Output of a DFT surrogate for possibly hypothetical materials (not first-principles results):

Calculations on Pa-3 ZnSe2(100) on Pm-3m BaZrO3(100) with ML-r²SCAN+rVV10 (remark: this method failed a lab check) yield a work of separation of 0.5 J/m². With ML-r2SCAN meta-GGA, we obtain for Ba$_3$Pd$_7$Pt$_2$ in R$\bar{3}$m, no. 166 a formation enthalpy of -0.5 eV atom⁻¹.